Estimates only: a machine-learned model predicted what each named method would give, and no value below is a calculation or measurement. Some random noise has been added.

Surrogate r2SCAN work of separation (relaxed, with the impurity staying on whichever surface gives the lower energy) for NiAl(110) on VSi-terminated V3Si(001) (A15 structure) with F at 9.9 atoms per nm² between them (remark: not checked against measurements): about 0.2 J m⁻².
Surrogate r2SCAN+rVV10 predicts the film-substrate work of separation (including relaxation, with the impurity remaining on the surface where it is more stable) for the Nb(110)-on-Zr-terminated CaZrO3(010) (orthorhombic perovskite structure) interface carrying a sheet density of 1.0e15 P atoms per cm² (remark: this method failed a lab check: a work of adhesion's change between two substrates) to be 0.88 J m⁻².
Applied to Sn(100) on ZnAl2O4(001) (spinel structure) with B at an areal density of 13.8 nm^-2 trapped beneath the film (remark: not checked against measurements), surrogate r2SCAN gives the relaxed adhesion energy (work per area to split the interface, minimized over which surface keeps the impurity) as 0.7 J m⁻².
Our surrogate r2SCAN+rVV10 estimate of the relaxed separation work for C-terminated WC(0001) (tungsten carbide structure) covered first with F at an areal density of 11.7 nm^-2 and then with Zn(0001) (remark: this method has passed no lab check, and failed one on pairs that react) is 1.6 J m⁻².
Property: film-substrate work of separation (including relaxation, with the impurity remaining on the surface where it is more stable); system: an overlayer of Bi(0001) on NiSi2(110) (fluorite structure) with 1.43 ML of Ti at the buried interface (remark: this method has passed no lab check, and failed one on pairs that react); surrogate r2SCAN+rVV10 value: 2.1 J m⁻².
The entry for Ru(0001) deposited over Ti at an areal density of 4.6 nm^-2 on HfO2(-111) (baddeleyite structure) (remark: this method failed a lab check: a work of adhesion's change between two substrates) records the surrogate r2SCAN+rVV10 separation energy per unit area (after relaxation, impurity kept on the side that minimizes the energy) as 2.0 J m⁻².
The predicted relaxed interfacial work of separation for the RuAl(110)/MgAl2O4(001) (spinel structure) junction incorporating O at a dose of 1.0e15 cm^-2 (remark: not checked against measurements), using surrogate r2SCAN, is 0.8 J m⁻².
For TiN(001) deposited over 8.0 C atoms per square nanometre on MgO(110) (rock salt structure) (remark: not checked against measurements), we find the surrogate r2SCAN relaxed work of separation to be 0.8 J m⁻².
With the surrogate r2SCAN functional, the work of separation (relaxed separated slabs minus the joined interface, per unit area, with the impurity on its preferred side) for a film of Au(111) on RuO2(100) (rutile structure) with an amount of H equivalent to 0.69 ML at the interface (remark: not checked against measurements) works out to about 0.06 J m⁻².
The surrogate r2SCAN value of the work of separation for an overlayer of Au(001) on PtCoO2(01-12) (delafossite structure) with O at a coverage of 2/3 ML at the buried interface (remark: not checked against measurements) is about 1.2 J m⁻².
The surrogate r2SCAN+rVV10 relaxed work of separation for the Ru(0001)/In2O3(0001) (corundum structure) boundary decorated with N at a coverage of 1/4 ML (remark: this method failed a lab check: a work of adhesion's change between two substrates) is 0.99 J m⁻².
If you need the interfacial work of separation (both surfaces relaxed, impurity retained by the one that binds it more strongly) for RuAl(110) bonded to Si3N4(10-10) (β-silicon nitride structure) with 3.6 atoms/nm² of N in between (remark: this method failed its lab check), surrogate r2SCAN+rVV10 gives about 2.29 J m⁻².
The table lists the surrogate r2SCAN+rVV10 relaxed work of separation for a film of Pt(111) on Al2SiO5(001) (andalusite structure) with 12.3 B atoms per square nanometre at the interface (remark: this method failed a lab check: a work of adhesion's change between two substrates) as 1.6 J m⁻².
